Estimates, from a fitted model

Columns: ML-estimated Young's modulus [GPa]; ML-estimated atomic volume Ω [Å³ per atom]
Fe<sub>0.99</sub>Ni<sub>0.01</sub>: 203, 11.79
fluorine: 8.9, 15.15
CeCo4Cu12 (Im-3): 142, 12.72
orthorhombic Ce5 P4 (Pnma, No. 62): 96, 25.4
orthorhombic Ba1 N2 Pb1 (Pna2<sub>1</sub>, No. 33): 78, 19.87
Ti0.97W0.03C: 467, 10.57
O4 Ti3: 245, 10.25
Cu2Al0.04Ge0.96Te3: 53, 26.3
Al<sub>2.1</sub>Ge<sub>1.9</sub>N<sub>0.86</sub>: 127, 16.85
Cr<sub>0.6</sub>O<sub>0.4</sub>Si<sub>2</sub>: 286, 12.48
Ta1 Ti2: 73, 17.63
Fe<sub>3</sub>GeN<sub>0.86</sub>: 223, 10.93
Ta<sub>0.33</sub>Fe<sub>0.2345</sub>Mn<sub>0.1005</sub>Al<sub>0.335</sub>: 249, 14.47
Lu1 Si4: 145, 17.67
Fe1 K6 O4: 34.5, 21.0
Al6 Fe1 Ni1: 168, 14.62
Co5C2: 205, 9.23
niobium diphosphide: 280, 15.59
Ti<sub>2</sub>AlC<sub>0.51</sub>N<sub>0.49</sub>: 288, 13.42
Ta<sub>0.73</sub>Mn<sub>0.27</sub>: 237, 16.36
Mg1 Pr3 Ru1 Sm4 Ta1: 55, 28.6
O3Sc0.96Fe0.04N0.89: 69, 12.53
Mn0.06Ti0.94C0.97: 451, 10.49
Er<sub>0.667</sub>Yb<sub>0.6603</sub>Mg<sub>0.0067</sub>Lu<sub>0.667</sub>Si<sub>2</sub>O<sub>7</sub>: 193, 12.59